Surrogate-model predictions for real and hypothetical materials (not calculations)

Task: estimate the ML-r2SCAN+rVV10 with HSE06 band edges result for Al (111) in contact with MgF$_2$ (110).
Answer: Schottky barrier to the conduction band 2.19 eV

Task: estimate the ML-r2SCAN+rVV10 with HSE06 band edges result for Au (111) in contact with MgAl$_2$O$_4$ (001).
Answer: Schottky barrier to the conduction band 4.01 eV

Q: What does ML-r2SCAN+rVV10 with HSE06 band edges give for Bi(0001) on Y2O3(110) (bixbyite structure)?
A: The Schottky barrier to the conduction band is 3.09 eV.

Task: estimate the ML-r2SCAN+rVV10 with HSE06 band edges result for Os (0001) in contact with MgTiO$_3$ (10−14).
Answer: Schottky barrier to the conduction band 1.38 eV

Q: What does ML-r2SCAN+rVV10 with HSE06 band edges give for Au(001) on AlF3(10−10) (rhombohedral trifluoride structure)?
A: The Schottky barrier to the conduction band is 2.76 eV.

Q: What does ML-r2SCAN+rVV10 with HSE06 band edges give for Rh (111) in contact with polar orthorhombic hafnia-structured ZrO$_2$ (210)?
A: The Schottky barrier to the conduction band is 2.53 eV.

Q: What does ML-r2SCAN+rVV10 with HSE06 band edges give for Pd (111) in contact with Ta$_3$N$_5$ (011)?
A: The Schottky barrier to the conduction band is 0.52 eV.

Task: estimate the ML-r2SCAN+rVV10 with HSE06 band edges result for CuZn (110) in contact with YVO$_4$ (110).
Answer: Schottky barrier to the conduction band 0.34 eV

Q: What does ML-r2SCAN+rVV10 with HSE06 band edges give for Tl (0001) in contact with Ta$_3$N$_5$ (110)?
A: The Schottky barrier to the conduction band is 0.27 eV.

Q: What does ML-r2SCAN+rVV10 with HSE06 band edges give for Au (111) in contact with BiOCl (001)?
A: The Schottky barrier to the conduction band is 0.37 eV.

Task: estimate the ML-r2SCAN+rVV10 with HSE06 band edges result for Ag(001) on LiGaO2(010) (β-NaFeO2 structure).
Answer: Schottky barrier to the conduction band 1.82 eV

Task: estimate the ML-r2SCAN+rVV10 with HSE06 band edges result for CuPd (110) in contact with MgSiN$_2$ (100).
Answer: Schottky barrier to the conduction band 3.55 eV

Task: estimate the ML-r2SCAN+rVV10 with HSE06 band edges result for Ir (111) in contact with TeO$_2$ (100).
Answer: Schottky barrier to the conduction band 2.24 eV

Task: estimate the ML-r2SCAN+rVV10 with HSE06 band edges result for Ir (001) in contact with GaPO$_4$ (01−12).
Answer: Schottky barrier to the conduction band 2.81 eV

Q: What does ML-r2SCAN+rVV10 with HSE06 band edges give for Ag (001) in contact with MgTiO$_3$ (10−14)?
A: The Schottky barrier to the conduction band is 1.08 eV.

Task: estimate the ML-r2SCAN+rVV10 with HSE06 band edges result for Pt(001) on Al2SiO5(101) (andalusite structure).
Answer: Schottky barrier to the conduction band 3.63 eV

Task: estimate the ML-r2SCAN+rVV10 with HSE06 band edges result for Ir (111) in contact with BaWO$_4$ (001).
Answer: Schottky barrier to the conduction band 2.54 eV

Task: estimate the ML-r2SCAN+rVV10 with HSE06 band edges result for Co (0001) in contact with MgF$_2$ (100).
Answer: Schottky barrier to the conduction band 3.00 eV

Task: estimate the ML-r2SCAN+rVV10 with HSE06 band edges result for Os (0001) in contact with Li$_2$O (111).
Answer: Schottky barrier to the conduction band 5.40 eV

Q: What does ML-r2SCAN+rVV10 with HSE06 band edges give for Zn (0001) in contact with brookite-structured TiO$_2$ (001)?
A: The Schottky barrier to the conduction band is 0.42 eV.

Q: What does ML-r2SCAN+rVV10 with HSE06 band edges give for Pd (111) in contact with Li$_2$SiO$_3$ (100)?
A: The Schottky barrier to the conduction band is 4.01 eV.

Task: estimate the ML-r2SCAN+rVV10 with HSE06 band edges result for Na (110) in contact with Li-terminated LiAlO$_2$ (101).
Answer: Schottky barrier to the conduction band 1.21 eV

Q: What does ML-r2SCAN+rVV10 with HSE06 band edges give for Au (111) in contact with SrO (110)?
A: The Schottky barrier to the conduction band is 2.49 eV.

Q: What does ML-r2SCAN+rVV10 with HSE06 band edges give for Bi (0001) in contact with HfGeO$_4$ (112)?
A: The Schottky barrier to the conduction band is 2.87 eV.